TiIn8Si4Ni4RuO18 (space group P3m1) was studied in ML-r2SCANh, where its static ε_r equals 18.8.
monolayer WSi2N4 supported on Zr (0001) was studied in ML-r2SCAN+rVV10, where its W_ad (unrelaxed) equals 0.79 J/m².
a ScB2/AlN (10-10) Schottky contact was studied in ML-r2SCAN with HSE06 band edges (remark: this method failed a lab check), where its n-type SBH equals 2.56 eV.
Within an ML model of the study of adsorption in HSE06+D4 (starting from r2SCAN+rVV10's structures), AgHfY2 (111) (space group P4/mmm) is found to have an E_ads(O) from HSE06+D4 of -3.54 eV.
Within ML-r2SCAN meta-GGA, Sc2Ge3 (011) (space group Immm) is found to have an electron work function of 4.19 eV.
Mn4Sb2SiTe3 (space group I-4m2) was studied in ML-r2SCAN meta-GGA, where its bulk modulus equals 40.0 GPa.
Within ML-r2SCAN meta-GGA, As3Cu9O4 (10-14) (space group R32) is found to have a specific surface energy of 0.49 J/m².
Within ML-r2SCAN meta-GGA, Sn6As4OSe (10-1) (space group Cm) is found to have an E_ads of OH (r2SCAN) of -0.21 eV.
Within ML-r2SCAN meta-GGA, CuSi(BO3)2 (space group R-3) is found to have an electronic part of the relative permittivity (ε_el) of 3.75.
Within ML-r2SCAN+rVV10, a film of cubic SrN2O6 (110) on cubic HoAuSn (110) (remark: this method failed a lab check) is found to have an ideal work of separation of 1.41 J/m².
Within ML-r2SCAN meta-GGA, the (10-10) surface of MgTa (space group P-31m) is found to have a specific surface energy of 1.26 J/m².
Within ML-r2SCAN+rVV10, HgK2I2Br2 (001) (space group P2_1/m) is found to have a specific surface energy of 0.16 J/m².
Within ML-r2SCAN meta-GGA, paired Y-on-Zn and Zn-on-Y antisites in ZnYAsO (space group R-3m) (charge: 0) is found to have a formation energy of a close antisite pair of 4.29 eV.
monolayer MoTe2 on IrTe2 was studied in ML-r2SCAN+rVV10 with HSE06 band edges (remark: this method failed a lab check), where its n-type SBH equals 0.87 eV.
Rb16Ta8Cu7Se32Cl (space group Pm) was studied in ML-r2SCAN+rVV10, where its rigidity modulus equals 7.3 GPa.
Within ML-r2SCAN meta-GGA, PtRhNiHf (space group Pmmm) is found to have a ρ(300 K) of 12.7 μΩ cm.